# Approximate values from a learned model for possibly hypothetical materials (not calculations)

At the ML-r2SCAN+U shifted to the HSE06 gap level, triclinic In4CoO8 [No. 2] shows a predicted onset energy in excess of the band gap Eg of 0.15 eV.